Estimated by a model fitted to DFT

monoclinic HfO2, C on O's site next to Ni on Hf's site / ML-estimated HSE06 (remark: shallow levels aren't counted) / E_C − ε(0/-1): 1.96 eV
monoclinic ZrO2, single I atom replacing O with Sr at a site normally held by Zr as its nearest neighbour / estimated HSE06 / binding energy at E_F = mid-gap: 1.06 eV
2H-WSe2 [P63/mmc], single Ga atom replacing W and the Ti_W substitutional defect side by side / surrogate HSE06 (remark: shallow levels aren't counted) / -1/-2 level relative to the VBM: 0.7 eV
wurtzite GaN [P63mc], Na_Ga substitutional defect as a nearest neighbour of Si substituting for Ga / ML-predicted HSE06 / binding energy of the complex formed via Na_Ga(-1) + Si_Ga(+1) → Na_Ga–Si_Ga(0): 0.84 eV
Al2O3 [C2/m], As interstitial in charge state +3, θ-phase / ML-estimated r2SCAN / energy barrier for diffusion (excluding formation): 1.23 eV
4H-SiC [P63mc], Be on Si's site next to interstitial N / ML-HSE06 / complex binding energy for total charge 0: 2.85 eV
monoclinic Ga2O3, complex of Si on the Ga site and a Fe_i interstitial / surrogate HSE06 / binding energy (positive if they attract) (Si_Ga(+1) + Fe_i(+1) → Si_Ga–Fe_i(+2)): -0.51 eV
zinc-blende SiGe, one N atom in an interstitial position and a single C atom replacing Ge on neighbouring sites, an ordered alloy / ML-predicted HSE06 (remark: shallow levels aren't counted) / ε(0/-1) − E_V: 0.57 eV
rutile SnO2, Cl_O-H_i pair / estimated HSE06 / stabilization energy of the pair in Cl_O(+1) + H_i(+1) → Cl_O–H_i(+2): -0.26 eV
α-quartz SiO2, nearest-neighbor pair of an O vacancy and substitutional Sc on the Si sublattice / ML-predicted HSE06 / binding energy, neutral complex from neutral partners: 2.83 eV
diamond cubic Si [Fd-3m], complex of In in place of one Si atom and an extra, interstitial Be atom / ML-estimated HSE06 (remark: shallow levels aren't counted) / thermodynamic +1/-1 level above the valence band: 1.03 eV
cubic BN, nearest-neighbour pair of Li on the B sublattice and the Zn_B substitutional defect / ML-estimated HSE06 / equilibrium binding energy at the valence band's top: 0.96 eV